Estimates for ideal, clean interfaces

pyrite-type PdSb2(110) with a hexagonal NbAu2(10-10) overlayer; ML-estimated r²SCAN+rVV10; work of separation: 3.16 J m-2
γ-Ni(100) with a rhombohedral NiS(02-21) overlayer; ML-estimated r²SCAN+rVV10; work of separation: 2.9 J m-2
pyrochlore-type La2Zr2O7(110) with a cubic ThN(100) overlayer; ML-estimated r²SCAN+rVV10 (remark: this method failed a lab check: work of separation); work of separation: 1.53 J m-2
P-62m Pd2Ge(11-21) on P63mc MoN(11-20); ML-estimated r²SCAN+rVV10; work of separation: 2.67 J m-2
orthorhombic CaTi2O4(001) with a body-centered cubic Mo(100) overlayer; ML-estimated r²SCAN+rVV10; work of separation: 2.71 J m-2
monoclinic Ir4Si5(100) with a cubic AcH2(111) overlayer; ML-estimated r²SCAN+rVV10; work of separation: 1.95 J m-2
Ni(001)/Cu2O(111) (cuprite structure) interface; ML-estimated r²SCAN+rVV10 (remark: this method failed a lab check: a work of adhesion's change between two substrates); work of separation: 2.59 J m-2
tetragonal ZnGa2S4(100) with a L12 TmIn3(100) overlayer; ML-estimated r²SCAN+rVV10 (remark: this method failed a lab check: work of separation); work of separation: 1.21 J m-2
trigonal IrGe4(0001) with a cubic ZrMo2(111) overlayer; ML-estimated r²SCAN+rVV10; work of separation: 4.33 J m-2
cubic ZrMo2(110) with a rock-salt ThGe(100) overlayer; ML-estimated r²SCAN+rVV10; work of separation: 2.98 J m-2
Fd-3m Bi2Ru2O7(111) on P21/c Co2Al9(101); ML-estimated r²SCAN+rVV10; work of separation: 3.19 J m-2
P6/mmm ThNi2(10-11) on Pna21 MgSiN2(010); ML-estimated r²SCAN+rVV10 (remark: this method failed a lab check: work of separation); work of separation: 2.06 J m-2
orthorhombic PbBr2(001) with a tetragonal Ir3Si(101) overlayer; ML-estimated r²SCAN+rVV10 (remark: this method failed a lab check: work of separation); work of separation: 1 J m-2
Pm-3m YbIn(110) on P-3m1 MgI2(0001); ML-estimated r²SCAN+rVV10 (remark: this method failed a lab check: work of separation); work of separation: 0.35 J m-2
orthorhombic HfSi(110) with a MgCu2-type ZrW2(110) overlayer; ML-estimated r²SCAN+rVV10; work of separation: 4.75 J m-2
cubic ScNiBi(110) with a hexagonal TaB2(0001) overlayer; ML-estimated r²SCAN+rVV10 (remark: this method failed a lab check: work of separation); work of separation: 3.31 J m-2